Machine-learned estimates follow: all values approximate what the named method would give, and none is a calculation or measurement. Some random noise has been added.

In ML-predicted HSE06, the defect binding energy (pair and separate parts all uncharged, positive means bound) associated with a pair of adjacent defects in InP (F-43m) comprising the Au interstitial and a single Y atom replacing In is 0.6 eV.
With ML-predicted HSE06, the neutral-state binding energy for the Re_Be substitutional defect in the first coordination shell of S on the O sublattice in wurtzite BeO is 0.6 eV.
This section concerns the nearest-neighbour pair of one Ni atom in an interstitial position and substitutional O on the N site in cubic BN (remark: all defects neutral), whose defect-defect binding energy in ML-predicted HSE06 is 2.2 eV.
When one Zr atom in an interstitial position directly beside W substituting for Ca in CaF2 (Fm-3m) (remark: all defects neutral) is treated with ML-predicted HSE06, the defect-defect binding energy is about 1.6 eV.
For a complex of the Nb_B substitutional defect and substitutional Se on the As site at nearest-neighbour separation in BAs (F-43m), ML-predicted HSE06 gives the binding energy (energy released when two neutral defects form a neutral pair) as 1.20 eV.
Turning to the 1NN complex of a vacancy left by a missing P atom with Na occupying one In site in InP (remark: all defects neutral), the ML-predicted HSE06 pair binding energy amounts to 3.0 eV.
ML-predicted HSE06 binding energy (neutral pair relative to its separate neutral parts, positive if bound) for the Te-on-O substitution adjacent to P substituting for O in CeO2: 1.5 eV.
The predicted binding energy (neutral pair relative to its separate neutral parts, positive if bound) for ZnTe with O at a site normally held by Te sitting right next to the Cr_i defect, using ML-predicted HSE06, is 1.4 eV.
ML-predicted HSE06 pair binding strength (energy by which the neutral pair lies below its separate neutral constituents) for the Te-on-O substitution with substitutional Fe on the Sc site as its nearest neighbour in bixbyite Sc2O3: about 2.7 eV.
The pair binding energy obtained with ML-predicted HSE06 for the first-neighbour pair formed by the O monovacancy and substitutional Cu on the Be site in wurtzite BeO (remark: all defects neutral) is about 5.50 eV.
The neutral binding energy (referenced to the two isolated neutral defects, positive if pairing is favoured) for the first-neighbour pair formed by F at a site normally held by As and Se occupying one As site in InGaAs2 (P-4m2), according to ML-predicted HSE06, is 0.4 eV.
With the ML-predicted HSE06 functional, the pair binding energy (energy of the isolated neutral defects minus that of the neutral pair) for F substituting for O next to a single vanadium atom replacing Al in α-Al2O3 works out to 0.5 eV.
Method: ML-predicted HSE06; property: neutral binding energy (referenced to the two isolated neutral defects, positive if pairing is favoured); structure: the nearest-neighbour configuration of the V_Be defect and the Cu-on-Be substitution in BeO; value: 1.8 eV.
ML-predicted HSE06 predicts the neutral-pair binding energy for the Zn vacancy with the C-on-S substitution as its nearest neighbour in zinc-blende ZnS to be 2.20 eV.
In this work, the pair binding energy (neutral charge states, negative if unbound) for interstitial Cl paired with N at a site normally held by Sb at nearest-neighbour distance in GaSb (F-43m) at the ML-predicted HSE06 level is 1.1 eV.
System: one Sb atom in place of a host Al atom in the first coordination shell of Au substituting for Al in Al2O3 (R-3c); functional: ML-predicted HSE06; pair stabilization energy (energy saved by combining two neutral defects into a neutral complex): about 6.71 eV.
Using ML-predicted HSE06, we find that the neutral binding energy (referenced to the two isolated neutral defects, positive if pairing is favoured) for the C interstitial directly beside Te at a site normally held by O in ZrSiO4 is 1.43 eV.
